Surrogate-model predictions

At the ML-predicted HSE06 level, substitutional Be on the Si sublattice next to In replacing a Si atom in β-Si3N4 shows a binding energy associated with Be_Si(-1) + In_Si(-1) → Be_Si–In_Si(-2) of -0.17 eV.
At the ML-predicted HSE06 level, the first-neighbour pair formed by a single N interstitial and a single Hf vacancy in m-HfO2 shows a binding energy of the pair in charge state -3 of 3.41 eV.
At the surrogate HSE06 level, one Be atom in an interstitial position and an extra H atom between lattice sites on neighbouring sites in monoclinic ZrO2 in P21/c shows a binding energy (positive if they attract) (between neutral defects) of 1.81 eV.
According to ML-estimated HSE06, Sc on Zn's site next to Si on Se's site in cubic ZnSe has a binding energy, neutral complex from neutral partners of 2.03 eV.